Within ML-HSE06 on a learned potential's paths, Ba vacancy hopping in orthorhombic BaBi2Ta2O9 in Cmc21 (ion charge: 2, path: the easiest) is found to have a diffusion energy barrier of 4.10 eV.
Within ML-HSE06 on a learned potential's paths, H vacancy hopping in triclinic C11H16N2O6Zn in P1 (ion charge: 1, path: the easiest) is found to have a diffusion energy barrier of 0.71 eV.
Within ML-HSE06 on a learned potential's paths, Sr_i diffusion in orthorhombic Sr5TaN5 in Pbcm (ion charge: 2, path: the easiest) is found to have a diffusion energy barrier of 0.35 eV.
O vacancy hopping in rhombohedral Ti3O in R-3c (path: the easiest) was studied in ML-r2SCAN on a learned potential's paths, where its diffusion energy barrier equals 2.45 eV.
Within ML-r2SCAN+rVV10 on a learned potential's paths, Zn migration by the vacancy mechanism in ZnGaSbS in R3m (charge: 2, path: the easiest) is found to have a diffusion energy barrier of 0.96 eV.
Within ML-HSE06 on a learned potential's paths, S_i diffusion in cubic CdZn3S4 in P-43m (path: the easiest) is found to have a diffusion energy barrier of 0.56 eV.
O migration by the interstitial mechanism in Ba3SrO3 in Pm-3m (path: the easiest) was studied in ML-r2SCAN on a learned potential's paths, where its diffusion energy barrier equals 0.75 eV.
Within ML-r2SCAN on a learned potential's paths, Mg migration by the vacancy mechanism in Mg2CuO3 in Immm (charge: 2, path: the easiest) is found to have a diffusion energy barrier of 1.28 eV.
Ag vacancy hopping in tetragonal AgErO2 in I-42d (ion charge: 1, path: the easiest) was studied in ML-HSE06 on a learned potential's paths, where its diffusion energy barrier equals 0.18 eV.
Hf vacancy hopping in monoclinic Hf2WO7 in P21/c (ion charge: 2, path: the easiest) was studied in ML-r2SCAN on a learned potential's paths, where its diffusion energy barrier equals 2.80 eV.
Ac_i diffusion in rhombohedral Ac2SnAt2 in R-3 (path: the easiest) was studied in ML-HSE06 on a learned potential's paths, where its diffusion energy barrier equals 1.17 eV.
Zr_i diffusion in hexagonal Zr5Ga3Al in P63/mcm (path: the easiest) was studied in ML-r2SCAN on a learned potential's paths, where its diffusion energy barrier equals 0.45 eV.
Ag vacancy hopping in orthorhombic YScIn3Ag in Pmmm (path: the easiest) was studied in ML-r2SCAN on a learned potential's paths, where its diffusion energy barrier equals 1.16 eV.
Within ML-r2SCAN on a learned potential's paths, O migration by the interstitial mechanism in Li2O2 in Immm (charge: 2, path: the easiest) is found to have a diffusion energy barrier of 0.68 eV.
S migration by the interstitial mechanism in MgCrTiS4 in Pmma (path: the easiest) was studied in ML-r2SCAN+rVV10 on a learned potential's paths, where its diffusion energy barrier equals 0.36 eV.
As_i diffusion in cubic K4SbAs3 in P-43m (path: the easiest) was studied in ML-HSE06 on a learned potential's paths, where its diffusion energy barrier equals 0.56 eV.
Within ML-r2SCAN on a learned potential's paths, Sr_i diffusion in monoclinic Sr3La(CN2)2F5 in Cm (ion charge: 2, path: the easiest) is found to have a diffusion energy barrier of 0.97 eV.
Mo migration by the vacancy mechanism in Mo5As3 in Pbam (path: the easiest) was studied in ML-r2SCAN on a learned potential's paths, where its diffusion energy barrier equals 2.37 eV.
Within ML-HSE06 on a learned potential's paths, O migration by the vacancy mechanism in SiZrO4 in P-1 (charge: -2, path: the easiest) is found to have a diffusion energy barrier of 0.87 eV.
Within ML-r2SCAN on a learned potential's paths, F vacancy hopping in monoclinic Sr3La(SiN2)2F5 in Cm (ion charge: -1, path: the easiest) is found to have a diffusion energy barrier of 0.70 eV.
Within ML-r2SCAN on a learned potential's paths, Al_i diffusion in monoclinic AlGe2BN4 in P21/c (ion charge: 3, path: the easiest) is found to have a diffusion energy barrier of 1.11 eV.
Tb_i diffusion in zircon TbVO4 (ion charge: 3, path: the easiest) was studied in ML-r2SCAN on a learned potential's paths, where its diffusion energy barrier equals 0.86 eV.
Within ML-r2SCAN on a learned potential's paths, H migration by the vacancy mechanism in SnCl·H2O in Cmcm (charge: 1, path: the easiest) is found to have a diffusion energy barrier of 0.42 eV.
O vacancy hopping in monoclinic Zr4Tl7CuTe4O24 in P2/c (ion charge: -2, path: the easiest) was studied in ML-HSE06 on a learned potential's paths, where its diffusion energy barrier equals 0.77 eV.
S migration by the vacancy mechanism in C24H30N6O6S2 in P-1 (charge: 1, path: the easiest) was studied in ML-r2SCAN on a learned potential's paths, where its diffusion energy barrier equals 1.42 eV.
Within ML-r2SCAN on a learned potential's paths, Cd_i diffusion in cubic CdSe in F-43m (ion charge: 2, path: the easiest) is found to have a diffusion energy barrier of 0.51 eV.
Within ML-r2SCAN on a learned potential's paths, La vacancy hopping in cubic La2S3 in Ia-3 (ion charge: 3, path: the easiest) is found to have a diffusion energy barrier of 1.57 eV.
Within ML-r2SCAN on a learned potential's paths, Cr migration by the vacancy mechanism in VCr2Ga in P42/mmc (path: the easiest) is found to have a diffusion energy barrier of 1.08 eV.
Mo vacancy hopping in cubic TiNbMo2 in Fm-3m (path: the easiest) was studied in ML-r2SCAN on a learned potential's paths, where its diffusion energy barrier equals 1.36 eV.
Ca vacancy hopping in tetragonal CaIn2Sb in P4/mmm (path: the easiest) was studied in ML-r2SCAN+rVV10 on a learned potential's paths, where its diffusion energy barrier equals 1.22 eV.
Cu_i diffusion in orthorhombic LaCu3Ge in Cmcm (path: the easiest) was studied in ML-r2SCAN on a learned potential's paths, where its diffusion energy barrier equals 0.17 eV.
Within ML-r2SCAN+U on a learned potential's paths, Mn vacancy hopping in triclinic MnTiO3 in P-1 (ion charge: 2, path: the easiest) is found to have a diffusion energy barrier of 0.96 eV.